Estimated by a model fitted to DFT

| Crystal | Method | Remark | Work of separation [J/m²] |
|---|---|---|---|
| CoPt(100) [P4/mmm] on Pt(111) [Fm-3m] | estimated r2SCAN+rVV10 | - | 4.27 |
| interface between Sr(111) and Zr-ended SrZrO3(010) | estimated r2SCAN+rVV10 | this method failed a lab check: a work of adhesion's change between two substrates | 1.16 |